Machine-learning estimates for materials that may not exist (not calculations).

When a (20-1)-oriented surface of monoclinic Cr3MoP4Ru4Se10 [C2/m] is calculated with ML-DFT-r2SCAN, the work function Φ is 5.08 eV.

We ran ML-r²SCAN with HSE06 band edges on a CuGa2/c-BN(001) stack (remark: this method failed a lab check) and found that its φ_Bn is 3.14 eV.

We ran ML-DFT-r2SCAN on 53.5GeO2-23.6Ta2O5-19.1TiO2-3.8Al2O3 glass (mol%) (remark: a learned potential made the glass) and found that its low-frequency dielectric constant is 11.7.

We ran ML-r²SCAN with HSE06's shift on amorphous Zn89Mg11 oxide (remark: a learned potential made the glass; this method failed a lab check) and found that its predicted band gap energy by the Tauc method is 2.23 eV.

When the (10-11) surface of HgIn3 [P63/mmc] is calculated with ML-DFT-r2SCAN, the work function Φ is 4.03 eV.

We ran ML-DFT-r2SCAN on ScGa2 on InGaAs2(001) and found that its interfacial energy is 0.27 J/m^2.

We ran ML-r²SCAN+rVV10 with HSE06 band edges on a Cl atom occupying a S lattice site in cubic PbS [Fm-3m] (under the most favorable growth conditions for the defect) (remark: further charges may be stable) and found that its defect formation energy E^f for a mid-gap Fermi level is -0.07 eV.

We ran ML-DFT-r2SCAN on triclinic NbPd14Bi [P-1] and found that its formation energy per atom is -0.20 eV/atom.